Predictions of a model fitted to DFT for possibly hypothetical materials.

When rhombohedral Al₄C₅Hf₂ (R3̄m) is calculated with ML-r2SCAN (remark: without LO-TO splitting), the highest zone-center phonon frequency is 828 cm-1.

We ran ML-HSE06 on trigonal BrHgInSe (P3m1) and found that its estimated band gap is 1.6 eV.

We ran ML-PBEsol on a (150)-oriented orthorhombic Ge₇HfNNb₂V₁₀ surface (Cmc2₁) and found that its work function is 4.2 eV.

When a (100)-oriented tetragonal CuMgPd₂ surface (I4/mmm) is calculated with ML-r2SCAN, the surface energy is 1.5 J/m2.